Calculated results with some random noise added

cubic Y2O3 in Ia-3, Si on Y's site next to Zr on Y's site by approximate HSE → acceptor level (0/−) below Ec 0.99 eV
monoclinic gallia, complex of substitutional Fe on the Ga site and a Li interstitial defect by approximate HSE → double donor level (2+/+) below Ec 3.68 eV
theta-Al2O3 in C2/m, vacancy of O next to a vacancy of O by approximate HSE (remark: at or just beyond a band edge in HSE06) → double acceptor level (−/2−) below Ec -0.31 eV
monoclinic hafnium dioxide, complex of substitutional Sc on the Hf site and a Li interstitial defect by approximate HSE (remark: some electrons of Sc_Hf–Li_i(-1) may be the host's own; at or just beyond a band edge in HSE06) → double acceptor level (−/2−) below Ec -0.37 eV